Output of a DFT surrogate for materials that may not exist.

Compound, Symmetry, Method, Remark, Result
amorphous Sr0.87Al0.13O1.065, -, ML-r2SCAN+rVV10, a learned potential made the glass, mean coordination of the cations 5.42
ScPd6Ga, Cmmm, ML-r²SCAN, -, interband ε2 (1 eV) 34.1
cubic ruthenium aluminide (100) on a cubic yttrium antimonide (100) substrate, -, ML-r2SCAN+rVV10, -, shortest distance across 2.58 Å
Y2OsO6, P4_2/mnm, ML-r²SCAN, -, interband ε2 (1.5 eV) 1.24
Hf2Pt2GaSb, I-42d, ML-r2SCAN shifted to the HSE06 gap, -, refractive index at long wavelengths 3.87
V3Ba4, P6/mmm, ML-r²SCAN, -, colour CIELAB (L*) 76.7
Ni2Cr3TiS8, R-3m, ML-r²SCAN, -, vibrational free energy (600 K) -97 meV/atom
Hf5TiZnSn10, I4/mmm, ML-r²SCAN, -, vibrational free energy (200 K) -9.3 meV/atom
In2OSeF2, P6_3/m, ML-r²SCAN, -, vibrational free energy (298 K) -3 meV/atom
ordered Ba0.75Ca0.25Au, P4/mmm, ML-r²SCAN, -, reflectance (dip in reflectance) 19.2 %
Ca3TeO6, R-3, ML-r²SCAN, -, hole mass (in the ab plane) 4.4 m_e
Li3Pb2PaSe6, C2/m, ML-r2SCAN+rVV10 shifted to the HSE06 gap, -, estimated onset above band gap 0.509 eV
Mg2As2O7 (magnesium diarsenate), C2/m, ML-r2SCAN+U, -, elastic constant (C66) 48.5 GPa
Mg6Tl2Sn13P3Br33, C2, ML-r2SCAN+rVV10, -, cohesive energy with spin-orbit coupling 2.93 eV/atom
Ta2(AsO3)(OH)3, P-62m, ML-HSE, -, reflectance below the gap 0.102
LiTlUO4, I4mm, ML-r2SCAN shifted to the HSE06 gap + SOC, -, Abbe number 21.8